H₂₉C₃₁N₄ClO₁₁ in P-1 was studied in ML-DFT-r2SCAN, where its effective mass of electrons equals 13.2 m_0. Rb₂Be(SO₄)₂·2H₂O in P2₁/c was studied in ML-DFT-r2SCAN, where its effective mass of electrons equals 0.54 m_0. Cs2Ta2O3F6 in P212121 was studied in ML-DFT-r2SCAN, where its effective mass of electrons equals 7.9 m_0. Within ML-DFT-r2SCAN, RePO₅ in C2/c is found to have an effective mass of electrons of 1.12 m_0. Cd₂MnS₃ in P2₁2₁2₁ was studied in ML-DFT-r2SCAN, where its effective mass of electrons equals 0.246 m_0. Within ML-DFT-r2SCAN, Ce₂Zn₂H₅F₅ in R-3c is found to have an effective mass of electrons of 18.9 m_0. ZnAl₂SnAs₄ in I-4 was studied in ML-DFT-r2SCAN, where its effective mass of electrons equals 0.161 m_0. Within ML-DFT-r2SCAN, CuMg(CrO4)2 in P21/c is found to have an effective mass of electrons of 13.8 m_0. Sr₅CaO₆ in C2/m was studied in ML-DFT-r2SCAN, where its effective mass of electrons equals 0.53 m_0. Within ML-r²SCAN+U, K₂TlPuBr₆ in P2₁/c is found to have an effective mass of electrons of 34 m_0. Within ML-r²SCAN+U, NiTiMoO₆ in P-31c is found to have an effective mass of electrons of 2.72 m_0. Sr₃HfNb₄O₁₅ in C2/m was studied in ML-DFT-r2SCAN, where its effective mass of electrons equals 0.84 m_0.